Surrogate-model predictions

1. Zn(0001) on Si-ended V3Si(111) (A15 structure): surrogate r2SCAN+rVV10 (remark: this method has passed no lab check, and failed one on pairs that react) work of separation 2.46 J m⁻²
2. orthorhombic OsP2(010) with a fcc Al(111) overlayer: surrogate r2SCAN+rVV10 (remark: this method failed a lab check: work of separation) work of separation 2.4 J m⁻²
3. V(110)–RuO2(101) (rutile structure) interface: surrogate r2SCAN+rVV10 (remark: this method has passed no lab check, and failed one on pairs that react) work of separation 5.8 J m⁻²
4. rhombohedral Ga2O3(0001) with a pyrite-type PdAs2(100) overlayer: surrogate r2SCAN+rVV10 (remark: this method failed a lab check: work of separation) work of separation 0.73 J m⁻²
5. emplectite BiCuS2(001) with a cubic HfRu(100) overlayer: surrogate r2SCAN+rVV10 (remark: this method failed a lab check: work of separation) work of separation 3.43 J m⁻²
6. cubic TiPtGe(110) with a fcc Cu(110) overlayer: surrogate r2SCAN+rVV10 (remark: this method failed a lab check: work of separation) work of separation 3.36 J m⁻²
7. monoclinic ScNbO4(010) with a trigonal GeO2(10-11) overlayer: surrogate r2SCAN+rVV10 work of separation 1.25 J m⁻²
8. hexagonal TiB2(0001) with a hexagonal NiAs(10-11) overlayer: surrogate r2SCAN+rVV10 work of separation 4.82 J m⁻²
9. cubic InAs(100) with a cubic ZrMo2(100) overlayer: surrogate r2SCAN+rVV10 (remark: this method failed a lab check: work of separation) work of separation 3.13 J m⁻²
10. tetragonal Ba4Sb2O(001) with a cubic HfN(100) overlayer: surrogate r2SCAN+rVV10 (remark: this method failed a lab check: work of separation) work of separation 0.78 J m⁻²
11. R-3m Bi(0001) on Pnma PtSi(101): surrogate r2SCAN+rVV10 work of separation 1.09 J m⁻²
12. CrB-type NiB(010) with a cubic Fe3O4(100) overlayer: surrogate r2SCAN+rVV10 work of separation 2.2 J m⁻²
13. tetragonal YB4(100) with a trigonal HfTe2(0001) overlayer: surrogate r2SCAN+rVV10 work of separation 1.09 J m⁻²
14. Al(111) on TaN(10−10) (tungsten carbide structure): surrogate r2SCAN+rVV10 (remark: this method has passed no lab check, and failed one on pairs that react) work of separation 1.79 J m⁻²
15. Pb(111)–Li2SiO3(100) (lithium metasilicate structure) interface: surrogate r2SCAN+rVV10 (remark: this method failed a lab check: a work of adhesion's change between two substrates) work of separation 0.28 J m⁻²
16. I-43m Pd16S7(110) on Fm-3m Pb(110): surrogate r2SCAN+rVV10 work of separation 2.21 J m⁻²
17. tetragonal TeO2(100) with a fcc Ni(110) overlayer: surrogate r2SCAN+rVV10 (remark: this method failed a lab check: work of separation) work of separation 1.67 J m⁻²
18. orthorhombic Y3Ge4(001) with a fcc Au(100) overlayer: surrogate r2SCAN+rVV10 work of separation 2.44 J m⁻²
19. P63/mmc Mg(0001) on I41/amd Sn(101): surrogate r2SCAN+rVV10 work of separation 1.21 J m⁻²
20. bcc Li(100) with a hexagonal Mg(10-10) overlayer: surrogate r2SCAN+rVV10 work of separation 1.11 J m⁻²
21. Pm-3m HoRh(111) on Pm-3m ZrRu(110): surrogate r2SCAN+rVV10 work of separation 3.51 J m⁻²
22. zircon-type HfSiO4(110) with a C15 NdMg2(100) overlayer: surrogate r2SCAN+rVV10 (remark: this method failed a lab check: work of separation) work of separation 1.35 J m⁻²
23. I4/mmm Pt2Si(100) on P4/mmm Ba2Nb5O9(001): surrogate r2SCAN+rVV10 work of separation 1.69 J m⁻²
24. zinc-blende ZnTe(100) with a hexagonal AlB2(0001) overlayer: surrogate r2SCAN+rVV10 (remark: this method failed a lab check: work of separation) work of separation 0.55 J m⁻²